Ba3Ca9Nb3Ni2Ti [#166]; ML-r²SCAN; cohesive energy per atom 3.13 eV atom⁻¹
Br7Ca2KRb2 [#139]; ML-r²SCAN+rVV10; cohesive energy per atom 3.56 eV atom⁻¹
MgS4Y5 [#123]; ML-r²SCAN; cohesive energy per atom 5.23 eV atom⁻¹
Ni2SnTi2 [#127]; ML-r²SCAN; cohesive energy per atom 4.88 eV atom⁻¹
C2Ce2Mo [#136]; ML-r²SCAN; cohesive energy per atom 6.14 eV atom⁻¹
AuInPd4 [#123]; ML-r²SCAN; cohesive energy per atom 4.03 eV atom⁻¹
LaSbS [Cm]; ML-r²SCAN+rVV10; cohesive energy per atom 5.17 eV atom⁻¹
CuPt9Rh2 [#123]; ML-r²SCAN; cohesive energy per atom 5.59 eV atom⁻¹
Fe6Ga3Ni4Sc2 [#79]; ML-r²SCAN; cohesive energy per atom 4.44 eV atom⁻¹
CoSc2Si7Ta [#123]; ML-r²SCAN; cohesive energy per atom 5.31 eV atom⁻¹
AgPd3Te4Tl2 [#166]; ML-r²SCAN; cohesive energy per atom 3.13 eV atom⁻¹
MnH4Se6O3 [P-1]; ML-r²SCAN+rVV10; cohesive energy per atom 3.37 eV atom⁻¹